amorphous Hf30.3Ba2.8Al1.4O65.5 / ML-r²SCAN (remark: a learned potential made the glass) / zero-frequency dielectric constant 18
amorphous Si41La32B18Ge9 oxide / ML-r²SCAN (remark: a learned potential made the glass) / zero-frequency dielectric constant 10
amorphous In17.3Zn7.4Sn6.6W5.5O63.2 / ML-r²SCAN (remark: a learned potential made the glass) / zero-frequency dielectric constant 16
amorphous TaSeS (atomic ratio Ta:Se:S = 23:51:26) / ML-r²SCAN (remark: a learned potential made the glass) / zero-frequency dielectric constant 13
amorphous Si21.6B11K5.3O62.2 / ML-r²SCAN (remark: a learned potential made the glass) / zero-frequency dielectric constant 4.6
amorphous Ta19.6Zr7.4La3.7O69.3 / ML-r²SCAN (remark: a learned potential made the glass) / zero-frequency dielectric constant 21
amorphous GaNH (atomic ratio Ga:N:H = 79:15:6, density 2.346 g/cm³) / ML-r²SCAN (remark: a learned potential made the glass) / zero-frequency dielectric constant 19
amorphous Hf19.1Al8.2Si8.2O60N4.5 / ML-r²SCAN (remark: a learned potential made the glass) / zero-frequency dielectric constant 13
amorphous Si72Cu28 oxide / ML-r²SCAN (remark: a learned potential made the glass) / zero-frequency dielectric constant 5.0
amorphous B27.8Zr11.1Y3.8O32.7N24.6 / ML-r²SCAN (remark: a learned potential made the glass) / zero-frequency dielectric constant 12
amorphous Nb17.8In12.3Zr2.3O67.6 / ML-r²SCAN (remark: a learned potential made the glass) / zero-frequency dielectric constant 20
amorphous Si30.6Nb2.3O67.1 / ML-r²SCAN (remark: a learned potential made the glass) / zero-frequency dielectric constant 4.1
ZrSiON glass (28 at.% Zr, 9.8 at.% Si, 35.5 at.% O and 26.7 at.% N) / ML-r²SCAN (remark: a learned potential made the glass) / zero-frequency dielectric constant 22
amorphous Si71Ge3As26 / ML-r²SCAN (remark: a learned potential made the glass) / zero-frequency dielectric constant 14
amorphous Sc66Si19Al15 oxide / ML-r²SCAN (remark: a learned potential made the glass) / zero-frequency dielectric constant 14
amorphous Si40Y33Ti27 oxide / ML-r²SCAN (remark: a learned potential made the glass) / zero-frequency dielectric constant 13
amorphous GeAsSbSe (atomic ratio Ge:As:Sb:Se = 31:12:17:40) / ML-r²SCAN (remark: a learned potential made the glass) / zero-frequency dielectric constant 21
amorphous Ca14La12.4Hf10.4Zr3.2O59.9 / ML-r²SCAN (remark: a learned potential made the glass) / zero-frequency dielectric constant 20
amorphous Zn16.1In14.2W8.1O61.6 / ML-r²SCAN (remark: a learned potential made the glass) / zero-frequency dielectric constant 16
amorphous Si18.7Hf8.7Sn6O66.7 / ML-r²SCAN (remark: a learned potential made the glass) / zero-frequency dielectric constant 8
amorphous GeAsTeSe (atomic ratio Ge:As:Te:Se = 9:21:54:16) / ML-r²SCAN (remark: a learned potential made the glass) / zero-frequency dielectric constant 21
amorphous Si13.8P12.6B5.8O67.8 / ML-r²SCAN (remark: a learned potential made the glass) / zero-frequency dielectric constant 4.2
amorphous Hf31.9Si4.8O43N20.3 / ML-r²SCAN (remark: a learned potential made the glass) / zero-frequency dielectric constant 20
amorphous GaGe (atomic ratio Ga:Ge = 14:86) / ML-r²SCAN (remark: a learned potential made the glass) / zero-frequency dielectric constant 22
amorphous Ta20Bi4.6Te4Si2.2O69.2 / ML-r²SCAN (remark: a learned potential made the glass) / zero-frequency dielectric constant 19
amorphous Sb14As7Se79 / ML-r²SCAN (remark: a learned potential made the glass) / zero-frequency dielectric constant 14
amorphous Al17.5Y13.2Si9.2O51.7N8.4 / ML-r²SCAN (remark: a learned potential made the glass) / zero-frequency dielectric constant 11
amorphous GeSbS (atomic ratio Ge:Sb:S = 34:9:57) / ML-r²SCAN (remark: a learned potential made the glass) / zero-frequency dielectric constant 14
amorphous Al19.6Zn9.4Si7.5P2.8O60.7 / ML-r²SCAN (remark: a learned potential made the glass) / zero-frequency dielectric constant 8
amorphous Si54N31H15 at 2.255 g/cm³ / ML-r²SCAN (remark: a learned potential made the glass) / zero-frequency dielectric constant 10
amorphous Zn46Se28W17Si9 oxide / ML-r²SCAN (remark: a learned potential made the glass) / zero-frequency dielectric constant 10
amorphous P51Mg44B5 oxynitride with 15% N / ML-r²SCAN (remark: a learned potential made the glass) / zero-frequency dielectric constant 6.8